Values estimated by a neural network for known or invented materials (not calculations).

ML-DFT (r2SCAN) gives MgTa<sub>4</sub>C<sub>5</sub> [P4<sub>2</sub>] an unscreened plasma frequency of 4.48 eV. ML-r²SCAN+rVV10 predicts that a-(ZnO)<sub>0.533</sub>(GeO<sub>2</sub>)<sub>0.38</sub>(In<sub>2</sub>O<sub>3</sub>)<sub>0.087</sub> (remark: a learned potential made the glass) has an E-modulus of 86 GPa. ML-r²SCAN with HSE06's shift predicts that amorphous B2O3-Al2O3-GeO2 (molar ratio 36.4:33.1:30.5) (remark: a learned potential made the glass; this method failed a lab check) has an estimated Tauc gap of 5.49 eV. ML-DFT (r2SCAN) predicts that Rb2UZn6O7F6 [R3c, no. 161] has a hole eff. mass of 3.04 m_0. ML-DFT (r2SCAN) gives Ag<sub>4</sub>ZrSe<sub>4</sub> [I-42m] a shear modulus of 12.0 GPa. ML-r²SCAN+rVV10 gives a-(Ta<sub>2</sub>O<sub>5</sub>)<sub>0.61</sub>(Nb<sub>2</sub>O<sub>5</sub>)<sub>0.24</sub>(Al<sub>2</sub>O<sub>3</sub>)<sub>0.15</sub> (remark: a learned potential made the glass) an E-modulus of 85 GPa. ML-r²SCAN+rVV10 predicts that C<sub>3</sub>H<sub>16</sub>As<sub>2</sub>Br<sub>2</sub>O<sub>8</sub> [C2/c] has a m<sub>e</sub>* of 2.21 m_0. ML-HSE06 + SOC predicts that an In<sub>0.375</sub>Al<sub>0.1875</sub>Ga<sub>0.4375</sub>As/Zn<sub>0.5625</sub>Cd<sub>0.4375</sub>Se<sub>0.125</sub>Te<sub>0.875</sub> heterostructure, pseudomorphic on InAs<sub>0.75</sub>P<sub>0.25</sub>(001) (remark: this method failed a lab check) has a ΔE<sub>v</sub> (In<sub>0.375</sub>Al<sub>0.1875</sub>Ga<sub>0.4375</sub>As relative to Zn<sub>0.5625</sub>Cd<sub>0.4375</sub>Se<sub>0.125</sub>Te<sub>0.875</sub>) of 0.08 eV.